crystal  functional  remark  barrier height Φ$_{Bn}$ [eV]
AlN(000-1) covered by Sr  ML-r²SCAN with HSE06 band edges  this method failed a lab check  3.35
AlN(0001) covered by ZrNi$_{2}$Si$_{2}$  ML-r²SCAN with HSE06 band edges  this method failed a lab check  2.48
AlGaAs$_{2}$(110) covered by TiRu  ML-r²SCAN with HSE06 band edges  this method failed a lab check  0.75
F-terminated diamond(001) covered by Ta$_{2}$Ni  ML-r²SCAN with HSE06 band edges  this method failed a lab check  0.78
AlN(10-10) covered by Hf$_{5}$Ge$_{3}$  ML-r²SCAN with HSE06 band edges  this method failed a lab check  2.38
AlGaN$_{2}$(000-1) covered by La$_{2}$Ni$_{3}$  ML-r²SCAN with HSE06 band edges  this method failed a lab check  2.09
O-terminated diamond(111) covered by Pt$_{5}$Ga$_{3}$  ML-r²SCAN with HSE06 band edges  this method failed a lab check  3.90
O-terminated diamond(111) covered by WB$_{2}$  ML-r²SCAN with HSE06 band edges  this method failed a lab check  3.59
Ta2Co on AlN(000-1)  ML-r²SCAN with HSE06 band edges  this method failed a lab check  2.37
diamond(001) covered by LaRh$_{3}$  ML-r²SCAN with HSE06 band edges  this method failed a lab check  4.17
Fe5Si3 on N-terminated diamond(111)  ML-r²SCAN with HSE06 band edges  this method failed a lab check  1.18
AlAs(001) covered by PtIn$_{2}$  ML-r²SCAN with HSE06 band edges  this method failed a lab check  1.00
AlGaN$_{2}$(0001) covered by HfSi  ML-r²SCAN with HSE06 band edges  this method failed a lab check  1.37
ZnO(000-1) covered by V  ML-r²SCAN with HSE06 band edges  this method failed a lab check  -0.06
CdTe(001) covered by TiAl$_{3}$  ML-r²SCAN with HSE06 band edges  this method failed a lab check  0.30
c-BN(110) covered by La$_{2}$Ni$_{3}$  ML-r²SCAN with HSE06 band edges  this method failed a lab check  2.29
β-Ga$_{2}$O$_{3}$(100) covered by Hf$_{2}$Si  ML-r²SCAN with HSE06 band edges  this method failed a lab check  0.07
Si(110) covered by V$_{3}$Pd, with Mg segregation  ML-r²SCAN with HSE06 band edges  this method failed a lab check  0.41
Ti3Cu4 on InAlP2(110)  ML-r²SCAN with HSE06 band edges  this method failed a lab check  0.93
ZrNi3 on 3C-SiC(001)  ML-r²SCAN with HSE06 band edges  this method failed a lab check  0.61
GaN(0001) covered by VPt$_{3}$  ML-r²SCAN with HSE06 band edges  this method failed a lab check  1.22
Si(111) covered by Hf$_{5}$Si$_{3}$, with Ir segregation  ML-r²SCAN with HSE06 band edges  this method failed a lab check  0.47
β-Ga$_{2}$O$_{3}$(001) covered by ScPt$_{3}$  ML-r²SCAN with HSE06 band edges  this method failed a lab check  0.26
La3Sn7 on diamond(001)  ML-r²SCAN with HSE06 band edges  this method failed a lab check  4.43
6H-SiC(000-1) covered by Nb$_{2}$Se$_{3}$  ML-r²SCAN with HSE06 band edges  this method failed a lab check  1.57
Si(110) covered by Hf$_{2}$Au  ML-r²SCAN with HSE06 band edges  this method failed a lab check  0.33
6H-SiC(000-1) covered by Mo$_{3}$Si  ML-r²SCAN with HSE06 band edges  this method failed a lab check  1.22
Si(111) covered by NiP$_{3}$, with W segregation  ML-r²SCAN with HSE06 band edges  this method failed a lab check  0.35
ZnSe(001) covered by LaPt$_{5}$  ML-r²SCAN with HSE06 band edges  this method failed a lab check  1.15
Ge(111) covered by TaIr  ML-r²SCAN with HSE06 band edges  this method failed a lab check  0.58
3C-SiC(001) covered by VSn$_{2}$  ML-r²SCAN with HSE06 band edges  this method failed a lab check  0.41
3C-SiC(001) covered by V$_{2}$C  ML-r²SCAN with HSE06 band edges  this method failed a lab check  0.40